formula, symmetry, case, theory, remark, result
Rh4CdZn4, I4mm, (001) slab, ML-r2SCAN meta-GGA, -, r2SCAN E_ad(CO) -1.54 eV
Ba2ScNbO6, Fm-3m, (110) slab, ML-r2SCAN meta-GGA, -, γ_surf 1.35 J m⁻²
Ni7Te, Fm-3m, (210) slab, ML-r2SCAN+rVV10, -, vacuum work function 4.45 eV
CuNbMo2N4, P-6m2, -, ML-r2SCAN meta-GGA, -, shear modulus μ 123 GPa
Sr5C2Sb6, Pbam, (201) slab, ML-r2SCAN+rVV10, -, γ_surf 0.61 J m⁻²
monolayer WSe2 on Nb2CS2, -, -, ML-r2SCAN+rVV10 with HSE06 band edges, this method failed a lab check, n-type Schottky barrier height 1.85 eV
CdS (0001)A [P63mc]/BaMg2As2 (10-11) [P-3m1] junction, -, -, ML-r2SCAN+rVV10, this method failed a lab check, ideal work of separation 0.91 J m⁻²
amorphous germanium-antimony (14 at.% Ge and 86 at.% Sb), -, -, ML-r2SCAN with HSE06's shift, a learned potential made the glass; this method failed a lab check, predicted Tauc gap energy E_T 0.33 eV
MoO3, Pnma, F-on-O substitution (F_O), ML-HSE06 hybrid DFT, further charges may be stable, (+/0) CTL above the VBM 2.34 eV
Zn6VO8, P1, -, ML-r2SCAN+U, -, E_form -1.80 eV atom⁻¹
"LaAlxSc1−xO3 (x = 0.75)/PbZrxGe1−xO3 (x = 0.25) heterojunction, (001) orientation, at the in-plane lattice constant of LaScO3", -, -, an ML model of a dielectric-dependent hybrid + SOC, this method failed a lab check, conduction-band offset (second layer minus the first layer) -1.97 eV
LaFeF6, Fm-3m, "(100) slab, from the bulk band edges", ML-r2SCAN+U, -, ionization potential 9.58 eV
Co2NbSi, Fm-3m, (111) slab, ML-r2SCAN+rVV10, -, vacuum work function 5.00 eV
"crystalline HfSc gate electrode on a-ZrO2, with 4.5 interfacial O atoms per nm²", -, -, ML-r2SCAN meta-GGA, a learned potential made the glass, unrelaxed work of separation 4.54 J m⁻²
Zr (0001) on top of molybdenum disilicide-structured MoSi2 (101), -, -, ML-r2SCAN+rVV10, this method failed a lab check, ideal work of separation 4.26 J m⁻²
BaSr3Au8F32, P4/mcc, -, ML-r2SCAN meta-GGA, -, ion-clamped dielectric constant 2.48
Al12Fe9Si8Ni6Rh, P-4m2, -, ML-r2SCAN meta-GGA, -, incompressibility 179 GPa
ScIn3O3, C2/m, "neutral O-site vacancy (V_O), O-rich conditions", ML-r2SCAN meta-GGA, -, energy of formation 4.75 eV
4H-SiC (000-1)/Re interface, -, -, ML-r2SCAN with HSE06 band edges, this method failed a lab check, n-type Schottky barrier height 1.20 eV
Nd2O3 (01-11) [P-3m1]/AlN (11-20) [P63mc] junction, -, -, ML-r2SCAN+rVV10, this method failed a lab check, ideal work of separation 2.32 J m⁻²
Ag3BO3, R-3c, P-on-B substitution (P_B), ML-HSE06 hybrid DFT, further charges may be stable, (0/-) CTL above the VBM 2.03 eV
AgMgGeTe3, C2/m, -, ML-HSE06 hybrid DFT, -, predicted electronic band gap 0.80 eV
Sr2RhF7, P21/c, "(001) surface, from the bulk band edges", ML-r2SCAN meta-GGA, -, ionization potential 5.70 eV
Cs3NaTh2S6, C2/m, -, ML-r2SCAN+rVV10, -, m_h 2.93 m₀